Estimates for ideal, clean interfaces

Calculations on HfRu(110) (Pm-3m) on top of ZrS3(001) (P21/m) with ML-predicted r²SCAN+rVV10 (remark: this method failed a lab check: work of separation) yield a work of separation of 2.19 J/m2. Calculations on a film of Mo(110) on LaGaO3(010) with ML-predicted r²SCAN+rVV10 (remark: this method failed a lab check: a work of adhesion's change between two substrates) yield a work of separation of 2.88 J/m2. With ML-predicted r²SCAN+rVV10, we obtain for Sc3InN(110) (Pm-3m) on top of MoSi2(001) (I4/mmm) a work of separation of 2.76 J/m2. With ML-predicted r²SCAN+rVV10, we obtain for ZrSiSe(001) (P4/nmm) on top of V3Sb(110) (Pm-3n) a work of separation of 2.15 J/m2. With ML-predicted r²SCAN+rVV10, we obtain for Ca3SnO(100) (Pm-3m) on top of RbBr(100) (Fm-3m) a work of separation of 0.38 J/m2. Calculations on WB(001) (I41/amd) on top of Mg3NF3(100) (Pm-3m) with ML-predicted r²SCAN+rVV10 (remark: this method failed a lab check: work of separation) yield a work of separation of 1.13 J/m2. With ML-predicted r²SCAN+rVV10, we obtain for Fm-3m NaF(100) on I-42d AgGaS2(101) a work of separation of 0.27 J/m2. With ML-predicted r²SCAN+rVV10, we obtain for I4/mmm NbGa3(101) on Fm-3m Ni(100) a work of separation of 4.08 J/m2. Calculations on Fm-3m Al(111) on Im-3m V(111) with ML-predicted r²SCAN+rVV10 yield a work of separation of 4.03 J/m2. Calculations on W(110) (Im-3m) on top of Ag(111) (Fm-3m) with ML-predicted r²SCAN+rVV10 yield a work of separation of 3.34 J/m2. Calculations on TiH2(112) (I4/mmm) on top of CaTi2O4(021) (Cmcm) with ML-predicted r²SCAN+rVV10 yield a work of separation of 2.74 J/m2. With ML-predicted r²SCAN+rVV10, we obtain for TaRu(111) (P4/mmm) on top of TiGa3(001) (I4/mmm) a work of separation of 4.01 J/m2. With ML-predicted r²SCAN+rVV10, we obtain for I41/amd WB(001) on Pm-3m Ca3PN(100) (remark: this method failed a lab check: work of separation) a work of separation of 1.88 J/m2. Calculations on NaYS2(0001) (R-3m) on top of CdS(0001)A (P63mc) with ML-predicted r²SCAN+rVV10 yield a work of separation of 0.74 J/m2. With ML-predicted r²SCAN+rVV10, we obtain for HoS(100) (Fm-3m) on top of Pt2Si(112) (I4/mmm) a work of separation of 2.05 J/m2. With ML-predicted r²SCAN+rVV10, we obtain for P-6m2 TaN(10-10) on Cmcm Sr2Ta2O7(010) (remark: this method failed a lab check: work of separation) a work of separation of 0.86 J/m2. With ML-predicted r²SCAN+rVV10, we obtain for a film of Ta(110) on corundum-type Ga2O3(11−20) (remark: this method failed a lab check: a work of adhesion's change between two substrates) a work of separation of 3.61 J/m2. With ML-predicted r²SCAN+rVV10, we obtain for WSi2(001) (I4/mmm) on top of Ru(10-11) (P63/mmc) a work of separation of 5.05 J/m2. Calculations on KCl(110) (Fm-3m) on top of CuAlS2(110) (I-42d) with ML-predicted r²SCAN+rVV10 yield a work of separation of 0.53 J/m2. With ML-predicted r²SCAN+rVV10, we obtain for YGa2(0001) (P6/mmm) on top of NbAs(001) (I41md) a work of separation of 3.44 J/m2. With ML-predicted r²SCAN+rVV10, we obtain for TaS2(0001) (P63/mmc) on top of AlSb(111)B (F-43m) (remark: this method failed a lab check: work of separation) a work of separation of 0.67 J/m2. With ML-predicted r²SCAN+rVV10, we obtain for a film of Mo(110) on polar orthorhombic hafnia-type HfO2(110) (remark: this method failed a lab check: a work of adhesion's change between two substrates) a work of separation of 1.97 J/m2. Calculations on C2/c Ta6S(001) on I-4 Ti3Ge(110) with ML-predicted r²SCAN+rVV10 yield a work of separation of 4.56 J/m2. With ML-predicted r²SCAN+rVV10, we obtain for Cmc21 Rb2Se3(110) on R-3m KHoS2(0001) a work of separation of 0.5 J/m2. Calculations on Ni2Si(101) (Pnma) on top of Al(111) (Fm-3m) with ML-predicted r²SCAN+rVV10 yield a work of separation of 3.23 J/m2. With ML-predicted r²SCAN+rVV10, we obtain for NbSe2(0001) (P63/mmc) on top of LaPb3(111) (Pm-3m) a work of separation of 1 J/m2. With ML-predicted r²SCAN+rVV10, we obtain for Hf2N2S(0001) (P-3m1) on top of CsCuO(110) (Cmcm) a work of separation of 0.4 J/m2. With ML-predicted r²SCAN+rVV10, we obtain for TiN(001) on SrO-ended SrTiO3(001) (cubic perovskite structure) (remark: this method failed a lab check: a work of adhesion's change between two substrates) a work of separation of 0.79 J/m2. Calculations on YbPd(111) (Pm-3m) on top of SnO2(101) (P42/mnm) with ML-predicted r²SCAN+rVV10 (remark: this method failed a lab check: work of separation) yield a work of separation of 2.26 J/m2. Calculations on P4/mmm MnPt(001) on P-4m2 InGaP2(001) [zincblende (100)] with ML-predicted r²SCAN+rVV10 (remark: this method failed a lab check: work of separation) yield a work of separation of 2.58 J/m2. With ML-predicted r²SCAN+rVV10, we obtain for F-43m CdS(110) on Pmc21 InGaN2(100) [wurtzite (11-20)] a work of separation of 1.06 J/m2. With ML-predicted r²SCAN+rVV10, we obtain for Ti3SiC2(0001) (P63/mmc) on top of Zr2Ni(110) (I4/mcm) a work of separation of 4.64 J/m2.